Surrogate-model predictions

## baddeleyite-type HfO2, Li_Hf substitutional defect and a single Mn atom replacing Hf on neighbouring sites
ML-HSE06 results
remark: shallow levels aren't counted
charge transition level (-3/-4) below the conduction band minimum: 3.07 eV

## zinc-blende InP, Si on In's site next to interstitial O
ML-predicted HSE06 results
binding energy of the +1 complex: 0.45 eV